{"compound": "La3HfN", "space_group": "Pm-3m", "system": "(110) surface", "method": "ML-r2SCAN meta-GGA", "work function [eV]": 2.5}
{"compound": "Pd8ZnIn2", "space_group": "C2/m", "system": "(010) surface", "method": "ML-r2SCAN meta-GGA", "work function [eV]": 4.7}
{"compound": "CoZn2", "space_group": "Cmcm", "system": "(131) surface", "method": "ML-r2SCAN meta-GGA", "work function [eV]": 4.6}
{"compound": "HoRu4B4", "space_group": "I41/acd, tetragonal", "system": "(110) slab", "method": "ML-r2SCAN meta-GGA", "work function [eV]": 3.9}
{"compound": "AcCrGe3", "space_group": "P63/mmc, hexagonal", "system": "(0001) slab", "method": "ML-r2SCAN+rVV10", "work function [eV]": 3.6}
{"compound": "Cs2Th2Cu4Sn5", "space_group": "P-6", "system": "(21-31) surface", "method": "ML-r2SCAN+rVV10", "work function [eV]": 3.3}
{"compound": "Y4Zr2GaIr2", "space_group": "P4/mmm", "system": "(001) surface", "method": "ML-r2SCAN meta-GGA", "work function [eV]": 3.6}
{"compound": "HfNbNi", "space_group": "Fmmm, orthorhombic", "system": "(011) slab", "method": "ML-r2SCAN meta-GGA", "work function [eV]": 3.8}
{"compound": "Mg4AgZn3", "space_group": "R-3m", "system": "(10-11) surface", "method": "ML-r2SCAN+rVV10", "work function [eV]": 3.9}
{"compound": "Zr2TiAl3", "space_group": "P4/mmm, tetragonal", "system": "(110) slab", "method": "ML-r2SCAN meta-GGA", "work function [eV]": 3.9}
{"compound": "Sr3Sn2IrS9", "space_group": "Cmce", "system": "(110) surface", "method": "ML-r2SCAN meta-GGA", "work function [eV]": 5.1}
{"compound": "IrB2", "space_group": "P6/mmm, hexagonal", "system": "(21-30) slab", "method": "ML-r2SCAN meta-GGA", "work function [eV]": 5.1}